Please note that all values here are machine-learned estimates of the indicated method's results, not actual calculations or measurements. Some random noise has been added.

Turning to a vacant site bordered by three S and one Be in substitutional positions in diamond-cubic Ge (Fd-3m), the ML-HSE06 overall cluster binding energy (all species neutral, positive when more stable than the fully separated parts) amounts to 7.2 eV.
ML-HSE06 predicts the binding energy E$_b$ for neutral pair from neutral constituents (isolated defects minus complex) for Ga on Ge's site next to interstitial Ag in diamond-cubic Ge (Fd-3m) to be 1.2 eV.
The value we adopt for the ML-HSE06 complex binding energy (neutral pair from neutral constituents, positive = bound) of interstitial Cu next to interstitial Nb in diamond cubic Si (Fd-3m) is about 0.8 eV.
Modelling Cd on Si's site next to Mo on Si's site in diamond cubic Si (Fd-3m) with ML-HSE06, one finds that the binding energy E_b (neutral pair from neutral constituents, positive if bound) is 0.1 eV.
Question: For a complex of one vacancy and one Zn and three Mg on adjoining lattice sites in diamond cubic silicon (Fd-3m) (remark: all defects neutral), what is the total vacancy-dopant binding energy in ML-HSE06? Answer: 6.09 eV.
The ML-HSE06 total association energy (energy released when the vacancy and all dopants come together, all species neutral) for the vacancy-centred TeAl2V cluster in diamond cubic silicon (#227) is 5.3 eV.
Estimated incremental interstitial binding energy for Ag at an interstitial site trapped by a dopant-vacancy complex of composition Mg3V in Si (remark: all defects neutral) (ML-HSE06): 3.4 eV.
For a defect pair of Br on a lattice site and Na at an interstitial site in diamond-cubic germanium (Fd$\bar{3}$m), the binding energy of the complex for neutral defects (> 0 is attractive) at the ML-HSE06 level of theory is 1.3 eV.
ML-HSE06 predicts the binding energy (neutral pair from neutral constituents, energy cost of separating the pair) for interstitial C next to a Zr substitutional (C_i–Zr_Si) in elemental silicon-I to be 2.06 eV.
The ML-HSE06 value of the attachment energy (one extra neutral interstitial joining a neutral cluster, positive if bound) for an interstitial O atom added to a vacancy whose nearest neighbours include four P in elemental silicon-I is 0.2 eV.
Evaluating the E_bind for neutral defects (positive means attraction) for H on Si's site next to interstitial Au in zinc-blende SiGe (F-43m, an ordered alloy) with ML-HSE06 gives 2.90 eV.
The value we adopt for the ML-HSE06 binding energy (isolated defects minus complex) for neutral pair from neutral constituents of the Ni<sub>i</sub>–Hf<sub>i</sub> complex in zinc blende Si<sub>0.5</sub>Ge<sub>0.5</sub> (No. 216, ordered arrangement of the alloy atoms) is 1.1 eV.
For interstitial Ag next to interstitial H in zinc-blende SiGe (F-43m, an ordered alloy), the binding energy (positive if bound) for neutral pair from neutral constituents expected from ML-HSE06 is 1.2 eV.
As for Ti on Ge's site next to interstitial W in diamond-cubic Ge (Fd-3m), the Eb for neutral defects (isolated defects minus complex) with ML-HSE06 comes out at 1.46 eV.
Turning to Pt on Si's site next to interstitial Hf in zinc-blende SiGe (F-43m, an ordered alloy), the ML-HSE06 binding energy for neutral pair from neutral constituents (positive means attraction) amounts to 1.9 eV.
System: the Cl interstitial held at the Ge2V cluster in diamond cubic silicon (#227); functional: ML-HSE06; incremental binding energy (separate cluster and interstitial minus the combined complex, all neutral): about 3.97 eV.
